Estimated by a model fitted to DFT

L12 Ni₃Si (100)/η′-Cu₆Sn₅ (100) interface
functional: ML-r²SCAN+rVV10
ideal work of separation (W_sep): 3.46 J m-2

P4/mbm Nb3B2(100) on Fm-3m Rh2P(110)
functional: ML-r²SCAN+rVV10
ideal work of separation (W_sep): 4.1 J m-2

tetragonal SrMoO₄ (001)/tetragonal SnO (001) interface
functional: ML-r²SCAN+rVV10
ideal work of separation (W_sep): 0.46 J m-2

F-43m YNiBi(110) on Fm-3m LiBr(100)
functional: ML-r²SCAN+rVV10
ideal work of separation (W_sep): 0.48 J m-2

cubic Yb (100)/hexagonal MoN (10-10) interface
functional: ML-r²SCAN+rVV10
ideal work of separation (W_sep): 2.37 J m-2

Pm-3m VIr3(111) on P4/mmm FePt(001)
functional: ML-r²SCAN+rVV10
ideal work of separation (W_sep): 5.22 J m-2

B2 TiRe (111)/fluorite-type PrH₂ (111) interface
functional: ML-r²SCAN+rVV10
ideal work of separation (W_sep): 2.83 J m-2

Au(111) on WSi2(001) (molybdenum disilicide structure)
functional: ML-r²SCAN+rVV10
remark: this method has passed no lab check, and failed one on pairs that react
separation work: 2.58 J m-2

cubic YMg (111)/cubic LuS (100) interface
functional: ML-r²SCAN+rVV10
ideal work of separation (W_sep): 1.28 J m-2

orthorhombic HfSi₂ (021)/hexagonal NbN (10-10) interface
functional: ML-r²SCAN+rVV10
ideal work of separation (W_sep): 1.79 J m-2

orthorhombic Sr₃As₄ (110)/cubic SrS (100) interface
functional: ML-r²SCAN+rVV10
ideal work of separation (W_sep): 0.57 J m-2

film of Ca (111) on ruthenium diboride-structured RuB₂ (110)
functional: ML-r²SCAN+rVV10
remark: this method has passed no lab check, and failed one on pairs that react
separation work: 2.62 J m-2

cubic TmMg (110)/cubic Nb₃Sn (110) interface
functional: ML-r²SCAN+rVV10
ideal work of separation (W_sep): 3.11 J m-2

cubic TiRu (111)/hexagonal Re (10-11) interface
functional: ML-r²SCAN+rVV10
ideal work of separation (W_sep): 4.98 J m-2

rock-salt HoAs (100)/chalcopyrite CuInTe₂ (001) interface
functional: ML-r²SCAN+rVV10
remark: this method failed a lab check: work of separation
ideal work of separation (W_sep): 0.65 J m-2

monoclinic TaSb₂ (001)/β-Ta₂N (0001) interface
functional: ML-r²SCAN+rVV10
ideal work of separation (W_sep): 4.38 J m-2

hexagonal HfB₂ (10-11)/α2-Ti₃Al (20-21) interface
functional: ML-r²SCAN+rVV10
ideal work of separation (W_sep): 3.99 J m-2

orthorhombic SrCO₃ (100)/rhombohedral InF₃ (0001) interface
functional: ML-r²SCAN+rVV10
ideal work of separation (W_sep): 0.84 J m-2

1T'-MoTe₂ (001)/α-Pt₂Si (101) interface
functional: ML-r²SCAN+rVV10
ideal work of separation (W_sep): 0.92 J m-2

hexagonal Ti₅Si₃ (0001)/orthorhombic TiSi (001) interface
functional: ML-r²SCAN+rVV10
ideal work of separation (W_sep): 3.56 J m-2

Fm-3m PtSn2(111) on Fm-3m ScB12(111)
functional: ML-r²SCAN+rVV10
ideal work of separation (W_sep): 1.8 J m-2

Im-3m Na(100) on R-3m Ba3As2O8(0001)
functional: ML-r²SCAN+rVV10
remark: this method failed a lab check: work of separation
ideal work of separation (W_sep): 0.51 J m-2

tetragonal Ta₂B (001)/hexagonal YB₂ (11-20) interface
functional: ML-r²SCAN+rVV10
ideal work of separation (W_sep): 3.53 J m-2

wurtz-stannite Cu₂HgSiS₄ (010)/tetragonal RbN₃ (100) interface
functional: ML-r²SCAN+rVV10
ideal work of separation (W_sep): 0.38 J m-2

monoclinic ZrTe₃ (001)/bcc Nb (100) interface
functional: ML-r²SCAN+rVV10
ideal work of separation (W_sep): 2.6 J m-2

cubic YIr₂ (111)/rhombohedral GaF₃ (01-12) interface
functional: ML-r²SCAN+rVV10
remark: this method failed a lab check: work of separation
ideal work of separation (W_sep): 2.41 J m-2

P63/mmc Pt2B(0001) on F-43m AlAs(111)A
functional: ML-r²SCAN+rVV10
remark: this method failed a lab check: work of separation
ideal work of separation (W_sep): 2.27 J m-2

cubic AuZn (110)/hexagonal LiPd (10-11) interface
functional: ML-r²SCAN+rVV10
ideal work of separation (W_sep): 2.34 J m-2

film of Na (110) on monazite-structured LaPO₄ (001)
functional: ML-r²SCAN+rVV10
remark: this method failed a lab check: a work of adhesion's change between two substrates
separation work: 0.65 J m-2

cubic SnF₃ (110)/rhombohedral RbErS₂ (10-14) interface
functional: ML-r²SCAN+rVV10
ideal work of separation (W_sep): 0.61 J m-2

hexagonal Hf (10-11)/trigonal Ag₂F (01-11) interface
functional: ML-r²SCAN+rVV10
ideal work of separation (W_sep): 3.83 J m-2

Pbam Y4C5(110) on P63/mmc CuS(0001)
functional: ML-r²SCAN+rVV10
ideal work of separation (W_sep): 2.58 J m-2